Estimated by a model fitted to DFT

estimated r2SCAN run on ZnTe in F-43m, 0 state of Sn on the Zn site paired with a Zn vacancy, zinc-blende finished: kinetic barrier to long-range diffusion = 1.5 eV
ML-HSE06 run on m-HfO2, N atom occupying an O site next to a Ni interstitial (remark: shallow levels aren't counted) finished: energy of the +6/+5 transition below the conduction band bottom = 5.02 eV
surrogate HSE06 run on m-ZrO2, nearest-neighbour pair of substitutional W on the Zr site and Y substituting for Zr (remark: shallow levels aren't counted) finished: (+1/0) level measured from the valence band maximum = 3.16 eV
ML-HSE06 run on rutile GeO2 in P42/mnm, P_Ge-Cr_i complex finished: binding energy for P_Ge(+1) + Cr_i(0) → P_Ge–Cr_i(+1) = 1.17 eV
ML-HSE06 run on alpha-quartz SiO2, Ca at a Si site paired with Zn on the Si site finished: fixed-charge binding energy for Ca_Si(-1) + Zn_Si(-2) → Ca_Si–Zn_Si(-3) = -0.72 eV
ML-estimated HSE06 run on wurtzite AlN, Re at a site normally held by Al adjacent to a vacant N site finished: pair binding energy at total charge +1 = 1.39 eV
ML-estimated HSE06 run on wurtzite GaN in P63mc, Ga vacancy and the Si_Ga substitutional defect on neighbouring sites finished: binding energy, neutral complex from neutral partners = 2.66 eV
ML-predicted HSE06 run on corundum (Al2O3), one Li atom in place of a host Al atom next to C substituting for O finished: binding energy (positive if they attract) (C_O(+4) + Li_Al(-2) → C_O–Li_Al(+2)) = 4.55 eV
estimated HSE06 run on germanium, 1NN complex of one Mg atom in place of a host Ge atom with interstitial O (remark: shallow levels aren't counted) finished: transition level above valence band (0/-2) = 0.1 eV
surrogate HSE06 run on rock-salt MgO, B_Mg-Li_i pair finished: charge-conserving binding energy for B_Mg(0) + Li_i(+1) → B_Mg–Li_i(+1) = 0.81 eV
ML-predicted HSE06 run on rhombohedral LaAlO3, Mg on Al's site next to Re on Al's site finished: binding energy of the neutral pair = 4.13 eV
estimated HSE06 run on zinc-blende GaAs, Cu substituting for Ga with one Mg atom in place of a host Ga atom as its nearest neighbour finished: binding energy (positive if they attract) (Fermi level at the conduction band's bottom) = -0.55 eV
estimated HSE06 run on zinc-blende SiGe, complex of strontium substituting for silicon and a K_i interstitial, an ordered alloy finished: fixed-charge binding energy for Sr_Si(-1) + K_i(+1) → Sr_Si–K_i(0) = 0.63 eV
surrogate HSE06 run on monoclinic Ga2O3, Sr_Ga substitutional defect as a nearest neighbour of substitutional Ta on the Ga site finished: binding energy (positive if they attract) (between neutral defects) = 3.45 eV
surrogate HSE06 run on hafnon, HfSiO4, C on O's site next to Na on Hf's site (remark: shallow levels aren't counted) finished: transition level above valence band (+3/+1) = 2.17 eV
ML-estimated HSE06 run on 4H-SiC in P63mc, B on Si's site next to K on Si's site finished: binding energy (positive if they attract) (B_Si(-1) + K_Si(-3) → B_Si–K_Si(-4)) = -0.66 eV
ML-estimated HSE06 run on beta-Si3N4 in P63/m, Ga at a site normally held by Si with the Zr_Si substitutional defect as its nearest neighbour (remark: shallow levels aren't counted) finished: position of the -2/-3 level above the VBM = 5.51 eV
estimated r2SCAN run on Nb, Au_Nb with a neighbouring V_Nb, bcc finished: activation energy for migration = 1.23 eV
ML-estimated HSE06 run on fluorite CaF2, Cl at a F site next to N replacing a F atom finished: binding energy (positive if they attract) (Cl_F(+1) + N_F(+3) → Cl_F–N_F(+4)) = 0.54 eV
ML-predicted HSE06 run on tungstenite (WS2) in P63/mmc, Ge on W's site next to interstitial Li (remark: shallow levels aren't counted) finished: 0/-1 charge-state transition energy above the VBM = 0.12 eV
estimated HSE06 run on zircon, ZrSiO4, Hf substituting for Si paired with the As_O substitutional defect at nearest-neighbour distance finished: fixed-charge binding energy (q = +3) = 0.89 eV
estimated HSE06 run on sinoite (Si2N2O), complex of oxygen replacing a silicon atom and a tin atom occupying a silicon site (remark: shallow levels aren't counted) finished: +1/0 ionization level above the VBM = 1.67 eV
surrogate r2SCAN run on GaSb in F-43m, W_Ga-V_Ga pair, q = +2, zinc-blende finished: diffusion barrier = 1.92 eV
ML-r2SCAN run on InP in F-43m, migration of interstitial N, zinc-blende, charge -1 finished: kinetic barrier to long-range diffusion = 1.56 eV